Machine-learning estimates, not calculations

4H-SiC [P6_3mc, No. 186], S_{C}–Be_{i} pair / estimated hybrid DFT (HSE06) / Eb (p-type limit, EF = Ev, positive = bound) -1.9 eV
GaN, Nb_{Ga}–Y_{Ga} pair / ML-estimated hybrid DFT (HSE06) / Eb (Nb_{Ga}^{••} + Y_{Ga}^{×} → (Nb_{Ga}-Y_{Ga})^{••}, positive = bound) 0.23 eV
monoclinic HfO2 [P21/c], Zr on Hf's site next to interstitial Ni / ML-predicted hybrid DFT (HSE06) / Eb (Fermi level at the host's own trapped hole's level, positive = bound) 0 eV
α-quartz SiO2, V_{Si}–C_{i} pair / surrogate hybrid DFT (HSE06) / Eb (V_{Si}′′′′ + C_{i}^{×} → (V_{Si}-C_{i})′′′′, positive = bound) 2.36 eV
diamond cubic Si [Fd-3m], interstitial Cu next to interstitial Mn / ML-hybrid DFT (HSE06) / Eb (n-type limit, EF = Ec, positive = bound) 0.87 eV
theta-Al2O3, C_{Al}–Y_{Al} pair / ML-estimated hybrid DFT (HSE06) / Eb (neutral pair from neutral constituents, positive = bound) 0.59 eV